At the ML-DFT (r2SCAN) level, Cu$_{6}$GeSi (space group Fm$\bar{3}$m) shows a bulk modulus of 154 GPa. At the ML-r2SCAN+rVV10 level, Cu$_{8}$CrMn$_{3}$Te$_{16}$ (space group I4mm) shows a bulk modulus of 40 GPa. At the ML-DFT (r2SCAN) level, GaY$_{6}$Si$_{2}$ (space group P$\bar{6}$2m) shows a bulk modulus of 65 GPa. According to ML-r2SCAN+rVV10, SnPaI$_{6}$ (space group C2/m) has a bulk modulus of 13 GPa. At the ML-r2SCAN+rVV10 level, Hg$_{6}$Ti$_{3}$Te$_{3}$S$_{2}$O$_{24}$ (space group P2$_{1}$) shows a bulk modulus of 60 GPa. According to ML-DFT (r2SCAN), RhNi$_{2}$V (space group I$\bar{4}$m2) has a bulk modulus of 246 GPa. According to ML-DFT (r2SCAN), SnIn$_{2}$Mg$_{6}$ (space group P4$_{2}$/mnm) has a bulk modulus of 45 GPa. According to ML-DFT (r2SCAN), Hf2CrAl (space group R-3m) has a bulk modulus of 114 GPa. At the ML-DFT (r2SCAN) level, In$_{2}$VTi$_{3}$ (space group P4/mmm) shows a bulk modulus of 105 GPa. At the ML-r2SCAN+rVV10 level, La4Rh2Sn (space group Cc) shows a bulk modulus of 58 GPa. At the ML-DFT (r2SCAN) level, Y8Zn2Pd14C2S11 (space group Pm-3m) shows a bulk modulus of 118 GPa. At the ML-DFT (r2SCAN) level, ZnCd$_{4}$O$_{5}$ (space group I$\bar{4}$) shows a bulk modulus of 114 GPa.